At the ML-r2SCAN level, the (111) surface of In4GeO4 (Pa-3) shows an ionization energy of 5.4 eV.